Surrogate-model predictions

rhombohedral Sr$_{2}$NI(0001)/triclinic Bi$_{4}$O$_{7}$(010) interface
functional: surrogate r2SCAN+rVV10
interfacial work of separation: 0.2 J/m2

β-TeO$_{3}$(0001)/SiO$_{2}$(101) [P4$_{1}$2$_{1}$2] interface
functional: surrogate r2SCAN+rVV10
interfacial work of separation: 2.51 J/m2

L12 ScRh$_{3}$(111)/cubic ZrIr$_{3}$(111) interface
functional: surrogate r2SCAN+rVV10
interfacial work of separation: 5.25 J/m2

Ga(010)/N-ended TaN(10−12) (tungsten carbide structure) interface
functional: surrogate r2SCAN+rVV10
remark: this method has passed no lab check, and failed one on pairs that react
interfacial work of separation: 1.77 J/m2

trigonal PtSe$_{2}$(0001)/monoclinic TaAs$_{2}$(20-1) interface
functional: surrogate r2SCAN+rVV10
interfacial work of separation: 0.61 J/m2

Fm-3m Pd(111) on I4/mcm Ta5Si3(110)
functional: surrogate r2SCAN+rVV10
interfacial work of separation: 4.9 J/m2

rutile IrO$_{2}$(110)/hexagonal Ta$_{2}$GaC(0001) interface
functional: surrogate r2SCAN+rVV10
interfacial work of separation: 4.97 J/m2

hexagonal VP(10-10)/trigonal HfS$_{2}$(0001) interface
functional: surrogate r2SCAN+rVV10
remark: this method failed a lab check: work of separation
interfacial work of separation: 0.32 J/m2

B2 VTc(110)/β-PbF$_{2}$(110) interface
functional: surrogate r2SCAN+rVV10
remark: this method failed a lab check: work of separation
interfacial work of separation: 1.28 J/m2

orthorhombic Sr$_{3}$P$_{4}$(100)/cubic BaZrO$_{3}$(100) interface
functional: surrogate r2SCAN+rVV10
interfacial work of separation: 0.77 J/m2

Al(001)/LiCl(001) (rock salt structure) interface
functional: surrogate r2SCAN+rVV10
remark: this method failed a lab check: a work of adhesion's change between two substrates
interfacial work of separation: 0.24 J/m2

P63/mmc Ta4AlC3(0001) on Pm-3m SrTl(111)
functional: surrogate r2SCAN+rVV10
interfacial work of separation: 2.29 J/m2

CsCl-type PrCd(100)/orthorhombic YSi(111) interface
functional: surrogate r2SCAN+rVV10
interfacial work of separation: 1.83 J/m2

bcc W(110)/orthorhombic PbCl$_{2}$(001) interface
functional: surrogate r2SCAN+rVV10
remark: this method failed a lab check: work of separation
interfacial work of separation: 0.93 J/m2

orthorhombic Ti$_{3}$B$_{4}$(001)/hexagonal Nb$_{4}$AlC$_{3}$(0001) interface
functional: surrogate r2SCAN+rVV10
interfacial work of separation: 3.47 J/m2

orthorhombic RuB$_{2}$(110)/tetragonal AlInP$_{2}$(100) [zincblende (110)] interface
functional: surrogate r2SCAN+rVV10
remark: this method failed a lab check: work of separation
interfacial work of separation: 2.24 J/m2

cubic NaBr(100)/rock-salt NiO(100) interface
functional: surrogate r2SCAN+rVV10
interfacial work of separation: 0.47 J/m2

hexagonal PdTe(10-10)/C49 ZrSi$_{2}$(021) interface
functional: surrogate r2SCAN+rVV10
interfacial work of separation: 1.5 J/m2

NaTl-type LiGa(111)/D03 LaMg$_{3}$(110) interface
functional: surrogate r2SCAN+rVV10
interfacial work of separation: 1.24 J/m2

rhombohedral KSmS$_{2}$(0001)/hexagonal InN(0001)B interface
functional: surrogate r2SCAN+rVV10
interfacial work of separation: 0.96 J/m2

bcc Nb(110)/tetragonal Na$_{2}$HgO$_{2}$(001) interface
functional: surrogate r2SCAN+rVV10
remark: this method failed a lab check: work of separation
interfacial work of separation: 4.03 J/m2

NaCl-type ThGe(100)/orthorhombic CaAg(111) interface
functional: surrogate r2SCAN+rVV10
interfacial work of separation: 1.42 J/m2

Pm-3m Ba3SnO(111) on R-3m RbDyO2(10-14)
functional: surrogate r2SCAN+rVV10
remark: this method failed a lab check: work of separation
interfacial work of separation: 0.95 J/m2

orthorhombic AgCuS(010)/orthorhombic SrBi$_{2}$Ta$_{2}$O$_{9}$(100) interface
functional: surrogate r2SCAN+rVV10
interfacial work of separation: 0.75 J/m2

Cmc21 MoP2(111) on I4/mmm Bi2O2Se(101)
functional: surrogate r2SCAN+rVV10
remark: this method failed a lab check: work of separation
interfacial work of separation: 0.79 J/m2

Fm-3m ZrN(100) on P63/mmc Ti2InN(0001)
functional: surrogate r2SCAN+rVV10
interfacial work of separation: 2.62 J/m2

Ibam SiS2(100) on Pnma GdScO3(110)
functional: surrogate r2SCAN+rVV10
interfacial work of separation: 0.38 J/m2

P63/mmc Ti2AlN(0001) on P-62m CaP(10-10)
functional: surrogate r2SCAN+rVV10
remark: this method failed a lab check: work of separation
interfacial work of separation: 2.94 J/m2

monoclinic TaSe$_{3}$(001)/cubic NbO(110) interface
functional: surrogate r2SCAN+rVV10
interfacial work of separation: 1.39 J/m2

orthorhombic Ir$_{2}$Si(001)/tetragonal CoPt(001) interface
functional: surrogate r2SCAN+rVV10
interfacial work of separation: 4.24 J/m2

β-Ta$_{2}$N(11-2-1)/orthorhombic Cu$_{2}$GeTe$_{3}$(121) interface
functional: surrogate r2SCAN+rVV10
interfacial work of separation: 2.72 J/m2

L12 NbIr$_{3}$(110)/double perovskite Ca$_{3}$WO$_{6}$(001) interface
functional: surrogate r2SCAN+rVV10
remark: this method failed a lab check: work of separation
interfacial work of separation: 2.16 J/m2